## Ba3WO6 (tribarium tungstate) (P21/c, #14), H_i
ML-DD-RSH-CAM results
remark: further charges may be stable
trap level E_t − E_v (-/0): 5.13 eV

## I4/mcm Co2B(110) on C2/m AlNbO4(110)
ML-r2SCAN+rVV10 with HSE06 band edges results
remark: this method failed a lab check
Schottky barrier to the conduction band: 1.23 eV